Please note that all values here are machine-learned estimates of the indicated method's results, not actual calculations or measurements. Some random noise has been added.

For the work of separation for Sn(100)/Fe2P-type Pd₂Si(101̄1) with a sheet density of 8.6e14 O atoms per cm² between film and substrate (remark: not checked against measurements), the estimated DFT (r2SCAN) value is 1.0 J m-2.
For the segregation energy of a substitutional Zn atom at the boundary between SiGe(110) and a film of ScRh (remark: an idealized interface), estimated DFT (r2SCAN) yields -0.92 eV.
Next is a vacancy of O next to C on O's site in rutile TiO2 (P42/mnm), where estimated hybrid DFT (HSE06) puts the binding energy (positive if they attract) (between neutral defects) at 1.1 eV.
System: a vacancy decorated with one P and three S on adjacent substitutional sites in diamond cubic Si (Fd-3m); functional: estimated hybrid DFT (HSE06); overall cluster binding energy (all species neutral, positive when more stable than the fully separated parts): about 10.0 eV.
